Q: What does ML-r²SCAN give for the neutral point defect V(Pd) in Pd8Cu4Y (space group P6/mmm, no. 191) (Pd-rich)?
A: The E_form is 1.04 eV.

Task: estimate the ML-r²SCAN result for the neutral point defect V(O) in O21Mg6Al25Pt2 (space group Pmmm, no. 47) (O-rich).
Answer: E_form 5.65 eV

Task: estimate the ML-r²SCAN result for the neutral point defect V(O) in WNbTlO6 (space group Imma, no. 74) (O-rich).
Answer: E_form 4.50 eV

Task: estimate the ML-r2SCAN+U result for the neutral point defect Vac(O) in V13BaO18 (space group P1, no. 1) (O-rich).
Answer: E_form 5.57 eV

Task: estimate the ML-r2SCAN+rVV10 result for the neutral point defect V(Se) in AlYSe3 (space group R3m, no. 160) (Se-rich).
Answer: E_form 3.24 eV

Q: What does ML-r²SCAN give for the neutral point defect V(Ga) in AuGa3In3MnSr2 (space group Amm2, no. 38) (Ga-rich)?
A: The E_form is 0.82 eV.

Task: estimate the ML-r²SCAN result for the neutral point defect V(Pt) in Al8Pt2Mn (space group Immm, no. 71) (Pt-rich).
Answer: E_form 3.80 eV

Q: What does ML-r²SCAN give for the neutral point defect V(O) in Ac2SnO5 (space group Cmcm, no. 63) (O-rich)?
A: The E_form is 3.95 eV.

Q: What does ML-r²SCAN give for the neutral point defect V(Cu) in Cu2BaAs2 (space group I4/mmm, no. 139) (Cu-rich)?
A: The E_form is 0.33 eV.

Task: estimate the ML-r²SCAN result for a neutral Ca vacancy in CaRuSi2 (space group P21/m) (Ca-rich).
Answer: E_form 3.31 eV

Q: What does ML-r²SCAN give for the neutral point defect V(O) in Be2CaO3 (space group Pmmn, no. 59) (O-rich)?
A: The E_form is 7.07 eV.

Q: What does ML-r²SCAN give for a neutral Co vacancy in LaCo2AsN (space group Cmcm) (Co-rich)?
A: The E_form is 0.32 eV.